# Estimates from a network trained on simulations (not calculations)

When Fm-3m Li2Te(111) grown on P6_3/mmc WS2(0001) is calculated with ML-r²SCAN+rVV10 with HSE06 band edges, the Ev(Li2Te) - Ev(WS2) is 0.77 eV. When C8H4N8Tl2 (C2/c) is calculated with ML-r²SCAN+rVV10, the electron effective mass is 3.9 m_0.